{"formula": "AlIr4Sb3Zn2", "sg": "P-4m2", "xc": "ML-r2SCAN meta-GGA", "modulus of elasticity in shear [GPa]": 51}
{"formula": "La2Hf3Mn3Al11Cu2", "sg": "Cmcm", "xc": "ML-r2SCAN meta-GGA", "modulus of elasticity in shear [GPa]": 73}
{"formula": "BiLi2S3", "sg": "P-1", "xc": "ML-r2SCAN meta-GGA", "modulus of elasticity in shear [GPa]": 12.7}
{"formula": "Cd2Cs3KSn2", "sg": "Pm", "xc": "ML-r2SCAN+rVV10", "modulus of elasticity in shear [GPa]": 6.3}
{"formula": "Ge3MgMnTe15Ti2", "sg": "P-1", "xc": "ML-r2SCAN+rVV10", "modulus of elasticity in shear [GPa]": 14.6}
{"formula": "Mg3Pd2Zn4", "sg": "C2/m", "xc": "ML-r2SCAN meta-GGA", "modulus of elasticity in shear [GPa]": 33.2}
{"formula": "Y2CoRuZn", "sg": "Imm2", "xc": "ML-r2SCAN meta-GGA", "modulus of elasticity in shear [GPa]": 33.0}
{"formula": "Mn2NiPd8", "sg": "C2/m", "xc": "ML-r2SCAN meta-GGA", "modulus of elasticity in shear [GPa]": 57}
{"formula": "CaLa5Y4", "sg": "P4/mmm", "xc": "ML-r2SCAN meta-GGA", "modulus of elasticity in shear [GPa]": 18.3}
{"formula": "Co2Ga3MnP2Pt4", "sg": "I4/mmm", "xc": "ML-r2SCAN meta-GGA", "modulus of elasticity in shear [GPa]": 51}
{"formula": "sodium ditungstate (Na2W2O7)", "sg": "Pmma", "xc": "ML-r2SCAN meta-GGA", "modulus of elasticity in shear [GPa]": 63}
{"formula": "Be6C8Zr3", "sg": "P-3m1", "xc": "ML-r2SCAN meta-GGA", "modulus of elasticity in shear [GPa]": 172}
{"formula": "Al4CuFeLa2", "sg": "Amm2", "xc": "ML-r2SCAN meta-GGA", "modulus of elasticity in shear [GPa]": 43.0}
{"formula": "I6TlSiAs7S15", "sg": "P6322", "xc": "ML-r2SCAN+rVV10", "modulus of elasticity in shear [GPa]": 6.5}
{"formula": "AgAuLa2Si2", "sg": "P-6m2", "xc": "ML-r2SCAN meta-GGA", "modulus of elasticity in shear [GPa]": 45.3}
{"formula": "BLiO8Se2", "sg": "P-4", "xc": "ML-r2SCAN meta-GGA", "modulus of elasticity in shear [GPa]": 19.2}
{"formula": "LuGe7N9", "sg": "P-1", "xc": "ML-r2SCAN+rVV10", "modulus of elasticity in shear [GPa]": 74}
{"formula": "LaPrGe2Rh2", "sg": "P4/mmm", "xc": "ML-r2SCAN meta-GGA", "modulus of elasticity in shear [GPa]": 51}
{"formula": "NZP-type rubidium zirconium phosphate", "xc": "ML-r2SCAN meta-GGA", "modulus of elasticity in shear [GPa]": 51}
{"formula": "Al2MnO8W", "sg": "Cmmm", "xc": "ML-r2SCAN+U", "modulus of elasticity in shear [GPa]": 132}
{"formula": "CuGa3Y3", "sg": "C2/m", "xc": "ML-r2SCAN meta-GGA", "modulus of elasticity in shear [GPa]": 49}
{"formula": "Co4Pt7", "sg": "P-1", "xc": "ML-r2SCAN meta-GGA", "modulus of elasticity in shear [GPa]": 84}
{"formula": "ClN2Tc2", "sg": "P-3m1", "xc": "ML-r2SCAN meta-GGA", "modulus of elasticity in shear [GPa]": 37.2}
{"formula": "Ag5Cu3Mg6Ni", "sg": "R3m", "xc": "ML-r2SCAN meta-GGA", "modulus of elasticity in shear [GPa]": 29.0}